Estimates, from a fitted model

For each compound: ML-estimated volume per atom [Å³ per atom]; ML-estimated Debye temperature Θ_D [K]
K6CaSi3PtF24: 14.80, 283
Cu9Zn3Tb2P7: 15.06, 323
Pt2Ga3La (P6/mmm, #191): 18.42, 282
HfSbPd: 18.91, 209
H5CBrSF2: 12.82, 185
Pd2PrO2: 14.48, 287
Ca2Ga3GdO8: 13.94, 394
Zr4BiCsS4N4: 19.56, 296
Si6In3C5NO7: 14.79, 474
PbCaO3: 13.69, 380
FeH4Si6Se2OCl4 (P21/c, #14): 20.9, 214
CSe2S2I3N2O3: 24.0, 143
SnSr2Cd2S2: 26.7, 232
RbRhI4: 38.3, 115
C5Cs18B9N: 34.7, 121
Zn13Y: 15.70, 370
CoMnLiF6: 11.20, 391
CoSrSF: 16.79, 319
TeP2H2TiO6: 14.28, 297
CuPPd5: 14.30, 287
Mg23Eu6C: 27.3, 266
Ba2Co2NiS2O2: 17.51, 271
TmB3N4: 9.10, 656
CrTeIn: 23.5, 190
CoHoGe2: 17.30, 297
ScCsSiS4: 25.9, 242
Na3PrB2S6: 21.4, 271
Ta4Se9Cl8: 24.1, 184
Ga2BaP2O8F2: 12.49, 436
Na4BaGe3O9: 14.76, 367
Ag3Ta2Rb3S8: 27.5, 156
Bi2VNCl14: 27.5, 143